SbPd₃(001) slab (space group Immm, orthorhombic) by ML-DFT (r2SCAN) => surface energy 1.08 J/m2
Cu₃NbS₄(110) (P-43m)/GaAs(110) (F-43m) junction, coincidence cell 4 by ML-r2SCAN+rVV10 with HSE06 band edges => valence offset (film less substrate) -0.81 eV
α-In₂Se₃ monolayer (octahedral In down)/ZrSiS interface by ML-r2SCAN+rVV10 with HSE06 band edges (remark: this method failed a lab check) => electron barrier -0.18 eV
ZrRu₂ on top of AlSb(001) by ML-r2SCAN with HSE06 band edges (remark: this method failed a lab check) => electron barrier 0.92 eV
Cr₂Co₃Ge₃O₁₂ (space group Ia-3d, cubic) by ML-r2SCAN+U (remark: without LO-TO splitting) => top optical phonon 852 cm-1
RbMn2InTe4 (space group I-42m), neutral Rb vacancy, Rb-rich by ML-r2SCAN+rVV10 => defect formation energy 3.28 eV
PdMn₄S₈(100) slab (space group C2/m, monoclinic) by ML-DFT (r2SCAN) => adsorption energy of S by r2SCAN 0.28 eV
LaScO₃(010)/Sb(0001) interface by ML-r2SCAN+rVV10 (remark: this method failed a lab check) => work of separation 0.79 J/m²
Ca2HfPt4Si3 (space group P-4m2) by ML-DFT (r2SCAN) => predicted band gap 0.00 eV
VNa₃Cl₆ (space group C2, monoclinic) by ML-r2SCAN+U => energy of formation -1.85 eV/atom
CS (space group R-3m, rhombohedral), Br dopant on a S site (BrS), defect formation energy minimized over growth conditions by ML-r2SCAN+rVV10 with HSE06 band edges (remark: further charges may be stable) => formation energy with Fermi level in mid gap 2.99 eV
LaMg6W2 (space group P4/mmm), (112) surface by ML-RPBE => adsorption energy of H by RPBE -0.56 eV
YOF (space group P2₁/c, monoclinic), S dopant on a F site (SF) by ML-r2SCAN with HSE06 band edges (remark: further charges may be stable) => transition level above valence band (+1/0) 1.74 eV
MoBiO₄F (space group C2/m, monoclinic), Mo-on-Bi antisite (MoBi) by ML-r2SCAN with HSE06 band edges (remark: further charges may be stable) => transition level above valence band (+1/0) 2.87 eV
Al₂GaK₄Si₃O₁₂Br (space group Cc, monoclinic) by ML-hybrid DFT (HSE06) => predicted band gap 5.84 eV
AgYCaS₃ (space group Cmcm, orthorhombic) by ML-DFT (r2SCAN) => shear modulus 22.6 GPa
polar orthorhombic hafnia-structured ZrO₂(110)/CuAu(101) interface by ML-r2SCAN+rVV10 with HSE06 band edges => electron barrier 2.48 eV
KLiCu2Te2 (space group C2/m), Li vacancy, in the growth that favours it most by ML-r2SCAN with HSE06 band edges (remark: further charges may be stable) => formation energy with Fermi level in mid gap -0.54 eV
SeH₂ (space group Ama2, orthorhombic) by ML-DFT (r2SCAN) => electronic permittivity by r2SCAN 3.20
HfW₂(100) (Fd-3m) deposited on K₃AuO(110) (Pm-3m) by ML-r2SCAN+rVV10 (remark: this method failed a lab check) => work of separation 2.17 J/m²
MgNaRbP₂O₇ (space group Cmc2₁, orthorhombic) by ML-r2SCAN+U => bulk modulus 42.9 GPa
a-Si-Y-O-N (cation ratio Si:Y = 67:33, N/(N+O) = 0.1) by ML-hybrid DFT (HSE06) (remark: a learned potential made the glass) => predicted gap with tail states 5.03 eV
CdSe(110) (F-43m) deposited on HfSe₃(001) (P2₁/m) by ML-r2SCAN+rVV10 (remark: this method failed a lab check) => work of separation 0.22 J/m²
Bi₅Te₂Se₃Cl₅ (space group Pnma, orthorhombic) by ML-r2SCAN and r2SCAN+rVV10 => static permittivity 33.0
Sc₄SiSe₃ (space group I4/mmm, tetragonal) by ML-r2SCAN, from the Fermi surface => mean plasma frequency 4.10 eV
Pt₆Si₂B(11-21) slab (space group P-62m, hexagonal) by ML-DFT (r2SCAN) => adsorption energy of H2O by r2SCAN -0.72 eV
Zn₇Ag₅La(011) slab (space group Imm2, orthorhombic) by an ML model of the study of adsorption in HSE06 (starting from r2SCAN's structures) => adsorption energy of HCOO by HSE06 -2.41 eV
K2ZrSi3O9 (space group P63/m), K vacancy by ML-hybrid DFT (HSE06) (remark: further charges may be stable) => transition level above valence band (+1/0) 0.22 eV
Ba2(BO3)I (space group P-3m1), at 300 K by ML-DFT (r2SCAN) => isotopically pure lattice thermal conductivity 1.70 W/(m K)
Fe₂O₂(OH)₂·H₂O (space group P2₁, monoclinic) by ML-r2SCAN, with HSE06's ε∞ => static permittivity 12.2
GaFeBa₂O₅ (space group C2/c, monoclinic), at a temperature of 300 K by ML-r2SCAN+U => isotopically pure lattice thermal conductivity 2.00 W/(m K)
NaGdF4 (space group P3), (10-11) surface by ML-DFT (r2SCAN) => surface energy 0.68 J/m2